ScRuPtLa (space group Pmmm, No. 47) was studied in ML-r²SCAN, where its cohesive energy equals 5.82 eV/atom.

Fe<sub>4</sub>Co<sub>15</sub>Ir<sub>5</sub> (space group P-6, No. 174) was studied in ML-r²SCAN, where its cohesive energy equals 5.24 eV/atom.

Ba<sub>2</sub>Ra<sub>4</sub>Sb<sub>9</sub> (space group Pmm2, No. 25) was studied in ML-r²SCAN, where its cohesive energy equals 3.19 eV/atom.

Within ML-r²SCAN, SrCu<sub>3</sub>Zn (space group Imma, No. 74) is found to have a cohesive energy of 3.02 eV/atom.

Ga<sub>5</sub>Fe<sub>4</sub>Tl<sub>2</sub> (space group Cmmm, No. 65) was studied in ML-r²SCAN, where its cohesive energy equals 3.27 eV/atom.

Within ML-r²SCAN, In<sub>13</sub>Al<sub>16</sub> (space group I-43m, No. 217) is found to have a cohesive energy of 2.93 eV/atom.

KSc<sub>4</sub>Ni<sub>3</sub> (space group I4/mmm, No. 139) was studied in ML-r²SCAN, where its cohesive energy equals 4.03 eV/atom.

Within ML-r²SCAN, Ti4Mn (space group I4/m) is found to have a cohesive energy of 4.42 eV/atom.

Within ML-r2SCAN+rVV10, C<sub>9</sub>H<sub>16</sub>O<sub>4</sub> (space group P-1, No. 2) is found to have a cohesive energy of 4.45 eV/atom.

Within ML-r2SCAN+rVV10, RbBa2US5 (space group Immm) is found to have a cohesive energy of 4.97 eV/atom.

Within ML-r2SCAN+rVV10, Rb<sub>2</sub>MgS<sub>2</sub> (space group Ibam, No. 72) is found to have a cohesive energy of 3.42 eV/atom.

Within ML-r²SCAN, HfV<sub>10</sub>Zn<sub>2</sub>Cu<sub>8</sub>Pt (space group Amm2, No. 38) is found to have a cohesive energy of 4.32 eV/atom.